Source of all values: a machine-learned model estimating the named method's output, not calculations or measurements. Some random noise has been added.

Result for a complex of the Li-on-Si substitution and one C atom in place of a host Si atom at nearest-neighbour separation in SiGe, ordered as zinc blende (the real alloy is random), ML-estimated HSE06 level, neutral-pair binding energy (positive when the pair is more stable than its separate neutral parts): 0.46 eV.
The ML-estimated r2SCAN result for the segregation energy of As on a host lattice site at the interface between LaGe and Si(111) (remark: an idealized interface) is about -1.4 eV.
The ML-estimated HSE06 functional places the binding energy (separated minus paired, all defects neutral) for a vacancy on the S sublattice in bulk 2H-MoS2 after capturing an interstitial Na atom at 1.5 eV.
Q: What is the ML-estimated r2SCAN relaxed separation energy per unit area for Pd(111) on polar orthorhombic hafnia-type ZrO2(210) with 12.9 atoms/nm² of F where the two meet (remark: not checked against measurements)? A: 1.1 J/m2.
This section concerns a single vanadium interstitial at the junction of NbGe2 and Ge(110) (remark: an idealized interface), whose best-site segregation energy in ML-estimated r2SCAN is -3.1 eV.
The interstitial trapping energy (energy before capture minus energy after, neutral charge states throughout) that ML-estimated HSE06 assigns to a single Cu interstitial added to the GaV complex in Si is about 3.50 eV.
Turning to Ru at an interstitial site adjacent to substitutional Au on the Ge site in Ge (Fd-3m), the ML-estimated HSE06 defect binding energy (pair and separate parts all uncharged, positive means bound) amounts to 1.43 eV.
Note on an interface between amorphous HfSiO4 and Si(001) containing a single H interstitial (remark: an idealized interface; a learned potential made the glass): segregation energy (negative when the best interface site is more stable than a site inside the semiconductor) with ML-estimated r2SCAN is 0.0 eV.
